Values estimated by a neural network for possibly hypothetical materials (not calculations).

triclinic C10 Ca3 Fe4 O30 Zn1 (No. 1) was studied in ML-r²SCAN+U, where its maximum on-site magnetic moment equals 4.1 μB.